Estimates from a network trained on simulations for known or invented materials (not first-principles results).

With an ML model of the study of adsorption in HSE06 (starting from r²SCAN's structures), we obtain for the (112) facet of YRuIrP2 (I-4m2) an adsorption energy of H by HSE06 of -0.65 eV. Calculations on the (100) facet of V3Mn3O11 (Pn-3) with an ML model of the study of adsorption in HSE06 (starting from r²SCAN's structures) yield an adsorption energy of H by HSE06 of -1.23 eV. With an ML model of the study of adsorption in HSE06+D4 (starting from r²SCAN+rVV10's structures), we obtain for the (301) facet of Y2BiO2 (I4/mmm) an adsorption energy of O by HSE06+D4 of -0.52 eV. With an ML model of the study of adsorption in HSE06+D4 (starting from r²SCAN's structures), we obtain for the (10-2) surface of Ti3ScTe (P21/m) an adsorption energy of H by HSE06+D4 of -1.41 eV. Calculations on the (001) facet of NdCoB (P4/nmm) with ML-RPBE yield an adsorption energy of N by RPBE of -1.84 eV. With ML-RPBE, we obtain for the (11-2) facet of VIn4NiRh2 (Cm) an adsorption energy of CO by RPBE of -1.48 eV. Calculations on the (112) facet of Hg3ZnS4 (I-42m) with ML-RPBE yield an adsorption energy of Cl by RPBE of 0.49 eV. With ML-RPBE, we obtain for the (130) facet of Mg2GaSn2 (Cmc21) an adsorption energy of S by RPBE of -1.16 eV.